ML-DD-RSH-CAM gives Ga_Sb in CsKSb (Pnma) (remark: further charges may be stable) a transition level above valence band (+1/0) of 0.7 eV.
ML-r2SCAN+rVV10 predicts that V₈Cd (I4/mmm) has a formation energy of 0.1 eV/atom.
ML-r2SCAN predicts that Y3In6Sb6S20 (R-3m) has a bulk modulus of 38 GPa.
ML-r2SCAN gives La(OH)₃ (P6₃/m) a hole mass of 1.3 m_e.
ML-r2SCAN+U gives CaV2Ni2P2O12 (Amm2) (at 300 K) an isotopically pure lattice thermal conductivity of 4 W/(m K).
ML-r2SCAN predicts that Mg2ZnP2 (I-42d) has a formation energy of -0.6 eV/atom.
ML-r2SCAN gives a (0001)-oriented Al₃FeCo₂Cu₄Ni₂ surface (P3̄m1) an adsorption energy of OH by r2SCAN of -0.6 eV.
ML-r2SCAN with HSE06 band edges gives Er₅Ga₃ on top of N-terminated diamond(001) (remark: this method failed a lab check; 4f levels left out) an electron barrier of 3.5 eV.
ML-r2SCAN with HSE06 band edges gives Au_Ba in BaSm₂PtO₅ (P4/mbm) (in the growth that favours it most) (remark: further charges may be stable) a formation energy with Fermi level in mid gap of 1.7 eV.
an ML model of a dielectric-dependent hybrid+SOC predicts that β-Al0.25Ga1.75O3/β-Ga2O3 on β-Al1.25Ga0.75O3(010) (remark: this method failed a lab check) has an electron barrier from the first layer into the second of -0.3 eV.
ML-r2SCAN+rVV10 predicts that a RbH(100)/CuInSe₂(110) stack (remark: this method failed a lab check) has a work of separation of 0.6 J/m².
ML-r2SCAN and HSE06 gives SrMgCr₂O₈ (P3̄m1) an electronic permittivity of 3.2.
ML-r2SCAN+U predicts that AuGaZrO₄ (P1̄) (at 300 K) has an isotopically pure lattice thermal conductivity of 6 W/(m K).
ML-r2SCAN gives TiPt3 (Pmmm) a resistivity at 300 K of 20 μΩ cm.
ML-PBEsol predicts that GaAl₆Sb₇ (R3) has a formation energy of -0.1 eV/atom.
ML-r2SCAN+rVV10 with HSE06 band edges predicts that Fm-3m AgBr(100) on Pnnm FeAs2(101) has a valence offset (film less substrate) of -0.7 eV.